Rough figures, taken from calculations and perturbed at random

approximate HSE06 predicts that Ta on the Hf sublattice immediately neighbouring a single La atom replacing Hf in polar orthorhombic HfO2 (remark: some electrons of La_Hf–Ta_Hf(-4) may be the host's own; La_Hf–Ta_Hf(-4) may not be converged) has a transition level above valence band (-3/-4) of 5.46 eV.